Within ML-r2SCAN+U, a (010) slab of Ag2 Ba2 Ca1 Co3 F17 (space group P1, No. 1) is found to have a surface energy of 0.42 J/m².

Within ML-r2SCAN+rVV10, the (01-12) surface of TlSc3S2I6 (space group R-3m) is found to have a surface energy of 0.22 J/m².

A (21-31) slab of O7 S1 Se8 Zr8 (space group R3, No. 146) was studied in ML-DFT (r2SCAN), where its surface energy equals 0.71 J/m².

Within ML-DFT (r2SCAN), a (103) slab of As1 Ba1 F1 Fe1 (space group P4/nmm, No. 129) is found to have a surface energy of 0.71 J/m².

Within ML-DFT (r2SCAN), a (2-1-12) slab of Ga7 N9 W1 (space group P312, No. 149) is found to have a surface energy of 1.61 J/m².

Within ML-DFT (r2SCAN), a (20-25) slab of B2 Dy3 Ir7 (space group R-3m, No. 166) is found to have a surface energy of 2.15 J/m².

A (101) slab of Ca3 Fe9 N3 Ni8 O1 (space group P-1, No. 2) was studied in ML-DFT (r2SCAN), where its surface energy equals 1.68 J/m².

Within ML-DFT (r2SCAN), a (010) slab of F4 Rb5 Sn1 (space group Pbam, No. 55) is found to have a surface energy of 0.20 J/m².

Within ML-DFT (r2SCAN), a (10-11) slab of Ca1 Pd6 Sn1 (space group P-6m2, No. 187) is found to have a surface energy of 1.31 J/m².

Within ML-DFT (r2SCAN), a (100) slab of Hf1 Mo7 (space group Im-3m, No. 229) is found to have a surface energy of 3.14 J/m².

A (001) slab of H4 Mg1 Rb2 (space group I4/mmm, No. 139) was studied in ML-DFT (r2SCAN), where its surface energy equals 0.13 J/m².

A (221) slab of In1 Pd5 Sn2 (space group Cmmm, No. 65) was studied in ML-DFT (r2SCAN), where its surface energy equals 0.97 J/m².

Within ML-r2SCAN+rVV10, a (100) slab of zinc tin arsenide (space group I-42d, No. 122) is found to have a surface energy of 0.88 J/m².

A (10-11) slab of S2 Se2 Ta1 V1 (space group P-6m2, No. 187) was studied in ML-r2SCAN+rVV10, where its surface energy equals 0.84 J/m².

The (10-12) surface of PbBi4Se7 (space group P-3m1) was studied in ML-r2SCAN+rVV10, where its surface energy equals 0.49 J/m².

A (001) slab of Pd1 Sr4 (space group P2/m, No. 10) was studied in ML-DFT (r2SCAN), where its surface energy equals 0.37 J/m².